Surrogate-model predictions

Q: What does estimated r²SCAN+rVV10 give for a hexagonal zirconium(10-10)/cubic LuRh₂(110) stack?
A: The work of separation is 4.44 J/m².

Task: estimate the estimated r²SCAN+rVV10 result for an ε-ZnO₂H₂(001)/cubic beryllium sulfide (111)B stack.
Answer: work of separation 1.26 J/m²

Task: estimate the estimated r²SCAN+rVV10 result for a cubic Mo₃Ge(100)/α-W(100) stack.
Answer: work of separation 5.52 J/m²

Q: What does estimated r²SCAN+rVV10 give for a cubic barium zirconate (100)/tetragonal germanium dioxide (100) stack?
A: The work of separation is 0.84 J/m².

Q: What does estimated r²SCAN+rVV10 give for a tetragonal dinickel boride (101)/Fe2P-type palladium silicide (0001) stack?
A: The work of separation is 3.68 J/m².

Q: What does estimated r²SCAN+rVV10 give for an orthorhombic rhodium(III) sulfide (100)/cubic lead fluoride (110) stack?
A: The work of separation is 0.54 J/m².

Q: What does estimated r²SCAN+rVV10 give for a tetragonal tantalum tetratelluride (100)/fcc copper(111) stack?
A: The work of separation is 1.19 J/m².

Task: estimate the estimated r²SCAN+rVV10 result for Fm-3m Rh2P(110) on P6/mmm LaZn5(0001).
Answer: work of separation 2.97 J/m²

Task: estimate the estimated r²SCAN+rVV10 result for an orthorhombic cobalt sulfarsenide (010)/orthorhombic Sr₃Sn₂O₇(100) stack.
Answer: work of separation 0.66 J/m²

Q: What does estimated r²SCAN+rVV10 give for a face-centered cubic nickel(100)/cubic ZrRu(111) stack?
A: The work of separation is 4.27 J/m².

Q: What does estimated r²SCAN+rVV10 give for a C11b TaNi₂(001)/zircon-type calcium chromate (110) stack (remark: this method failed a lab check: work of separation)?
A: The work of separation is 1.48 J/m².

Task: estimate the estimated r²SCAN+rVV10 result for Pnma SrH2(100) on P63mc CdS(10-10).
Answer: work of separation 0.95 J/m²